Properties predicted by machine learning (not simulated directly).

ML-r²SCAN+rVV10 run on orthorhombic FeHfTe₂ [Pmna, No. 53] finished: magnetization = 0.007 T